According to ML-r2SCAN+rVV10, amorphous Ge29B9Se62 (remark: a learned potential made the glass) has a volumetric mass density of 4.12 g/cm3.
At the ML-r2SCAN+rVV10 level, amorphous Sb0.46Te0.28Se0.26 (remark: a learned potential made the glass) shows a volumetric mass density of 5.65 g/cm3.
At the ML-DFT-r2SCAN level, amorphous Nb0.43N0.26Mg0.16Y0.15 (remark: a learned potential made the glass) shows a volumetric mass density of 5.74 g/cm3.
At the ML-r2SCAN+rVV10 level, amorphous Zn49In23Hf16Al12 oxide (remark: a learned potential made the glass) shows a volumetric mass density of 6.43 g/cm3.
According to ML-r2SCAN+rVV10, amorphous Al0.66Lu0.26Si0.08O1.54 (remark: a learned potential made the glass) has a volumetric mass density of 4.91 g/cm3.
According to ML-r2SCAN+rVV10, amorphous Hf0.55Al0.26Ti0.19O1.87 (remark: a learned potential made the glass) has a volumetric mass density of 7.18 g/cm3.
According to ML-r2SCAN+rVV10, amorphous aluminum lanthanum oxynitride (La/(Al+La) = 0.47, N/(N+O) = 0.17) (remark: a learned potential made the glass) has a volumetric mass density of 4.92 g/cm3.
According to ML-r2SCAN+rVV10, amorphous Sr0.69Y0.27Si0.04O1.18 (remark: a learned potential made the glass) has a volumetric mass density of 4.54 g/cm3.
According to ML-DFT-r2SCAN, amorphous Fe66Ni13P21 (remark: a learned potential made the glass) has a volumetric mass density of 7.26 g/cm3.
According to ML-r2SCAN+rVV10, amorphous yttrium oxynitride (N/(N+O) = 0.09) (remark: a learned potential made the glass) has a volumetric mass density of 5.04 g/cm3.
According to ML-r2SCAN+rVV10, amorphous Sb0.5Ge0.28S0.13Te0.09 (remark: a learned potential made the glass) has a volumetric mass density of 5.50 g/cm3.
According to ML-r2SCAN+rVV10, amorphous Nb oxynitride with 39% N (remark: a learned potential made the glass) has a volumetric mass density of 4.91 g/cm3.
According to ML-r2SCAN+rVV10, amorphous Ge11Sb6Te76Se7 (remark: a learned potential made the glass) has a volumetric mass density of 5.53 g/cm3.
According to ML-DFT-r2SCAN, amorphous Al0.59Co0.41 (remark: a learned potential made the glass) has a volumetric mass density of 5.17 g/cm3.
According to ML-r2SCAN+rVV10, amorphous Al0.85Sn0.1W0.05O1.62 (remark: a learned potential made the glass) has a volumetric mass density of 3.99 g/cm3.
At the ML-r2SCAN+rVV10 level, amorphous silicon zirconium lanthanum oxynitride (Zr/(Si+Zr+La) = 0.35, La/(Si+Zr+La) = 0.18, N/(N+O) = 0.16) (remark: a learned potential made the glass) shows a volumetric mass density of 4.40 g/cm3.
According to ML-r2SCAN+rVV10, amorphous Sn0.57Si0.32W0.11O2.11 (remark: a learned potential made the glass) has a volumetric mass density of 5.08 g/cm3.
According to ML-r2SCAN+rVV10, amorphous Sb28Ge10S45Te17 (remark: a learned potential made the glass) has a volumetric mass density of 4.31 g/cm3.
At the ML-DFT-r2SCAN level, amorphous Ga0.46Zr0.27Ni0.27 (remark: a learned potential made the glass) shows a volumetric mass density of 7.30 g/cm3.
At the ML-r2SCAN+rVV10 level, amorphous Zn57Sb33Ga10 oxide (remark: a learned potential made the glass) shows a volumetric mass density of 5.84 g/cm3.
At the ML-r2SCAN+rVV10 level, amorphous Hf50Ti29Zr21 oxide (remark: a learned potential made the glass) shows a volumetric mass density of 7.15 g/cm3.
According to ML-r2SCAN+rVV10, amorphous Al0.71La0.21Ca0.08O1.46 (remark: a learned potential made the glass) has a volumetric mass density of 3.94 g/cm3.
At the ML-r2SCAN+rVV10 level, amorphous silicon aluminum oxynitride (Al/(Si+Al) = 0.11, N/(N+O) = 0.28) (remark: a learned potential made the glass) shows a volumetric mass density of 2.57 g/cm3.
At the ML-DFT-r2SCAN level, amorphous Zr0.51Cu0.26Ti0.23 (remark: a learned potential made the glass) shows a volumetric mass density of 6.52 g/cm3.
According to ML-DFT-r2SCAN, amorphous Si73B19Ta8 (remark: a learned potential made the glass) has a volumetric mass density of 4.94 g/cm3.
At the ML-DFT-r2SCAN level, amorphous La-N (20 at.% N, balance La) (remark: a learned potential made the glass) shows a volumetric mass density of 6.16 g/cm3.
At the ML-r2SCAN+rVV10 level, amorphous InSnGaOx (In:Sn:Ga = 50:39:11) (remark: a learned potential made the glass) shows a volumetric mass density of 6.63 g/cm3.
According to ML-r2SCAN+rVV10, amorphous Se0.39In0.32Te0.19Ag0.1 (remark: a learned potential made the glass) has a volumetric mass density of 5.90 g/cm3.
At the ML-DFT-r2SCAN level, amorphous Co32B41Ni21Ga6 (remark: a learned potential made the glass) shows a volumetric mass density of 7.56 g/cm3.
According to ML-r2SCAN+rVV10, amorphous Al0.55Nb0.24La0.21O1.74 (remark: a learned potential made the glass) has a volumetric mass density of 4.46 g/cm3.
At the ML-r2SCAN+rVV10 level, amorphous Ti70Ta19Zn11 oxide (remark: a learned potential made the glass) shows a volumetric mass density of 5.08 g/cm3.
According to ML-r2SCAN+rVV10, amorphous Ag46Zr36Zn18 oxide (remark: a learned potential made the glass) has a volumetric mass density of 6.49 g/cm3.